Values estimated by a neural network for real and hypothetical materials

ML-r2SCAN+rVV10 gives C8H7NiF3N4O4S (space group Cc) a density-of-states mass m_d* for holes of 10 m₀.
ML-r2SCAN+rVV10 predicts that P26H16Si2In2 (space group P-1) has a density-of-states mass m_d* for holes of 2.9 m₀.
ML-r2SCAN+rVV10 predicts that Hg15Se6I5Br5O4 (space group P-1) has a density-of-states mass m_d* for holes of 3.1 m₀.
ML-DFT-r2SCAN gives TiThS4 (space group I-4m2) a density-of-states mass m_d* for holes of 1.0 m₀.
ML-DFT-r2SCAN gives Ti2Sr3O7 (space group Cmcm) a density-of-states mass m_d* for holes of 5 m₀.
ML-DFT-r2SCAN gives NdSbO3 (space group R3m) a density-of-states mass m_d* for holes of 9 m₀.
ML-DFT-r2SCAN predicts that TaK2AsO6 (space group Fm-3m) has a density-of-states mass m_d* for holes of 8 m₀.
ML-r2SCAN+rVV10 gives Rb4HBr2Cl (space group P2/m) a density-of-states mass m_d* for holes of 13 m₀.
ML-r2SCAN+rVV10 gives P9H19Mn10O (space group I-4m2) a density-of-states mass m_d* for holes of 5 m₀.
ML-DFT-r2SCAN predicts that Zn2IrLi3O6 (space group C2/m) has a density-of-states mass m_d* for holes of 6 m₀.
ML-r2SCAN+rVV10 gives ScTl2LiCl6 (space group Fm-3m) a density-of-states mass m_d* for holes of 5 m₀.
ML-r2SCAN+rVV10 gives Mg5SrAs4 (space group C2/m) a density-of-states mass m_d* for holes of 0.8 m₀.
ML-r2SCAN+U+rVV10 predicts that Cd2MnBr6 (space group I222) has a density-of-states mass m_d* for holes of 4 m₀.
ML-r2SCAN+rVV10 gives C8H12N6CoO2S2 (space group P2_1/c) a density-of-states mass m_d* for holes of 9 m₀.
ML-DFT-r2SCAN gives PbBi2Ta2O9 (space group I4/mmm) a density-of-states mass m_d* for holes of 2.3 m₀.
ML-r2SCAN+rVV10 predicts that C8H11NO3S2 (space group P-1) has a density-of-states mass m_d* for holes of 7 m₀.